# Output of a DFT surrogate for materials that may not exist

ordered SrAg2Sn0.5Ge0.5Se4 [P-1, triclinic] by ML-r2SCAN -> high-frequency dielectric constant 7.61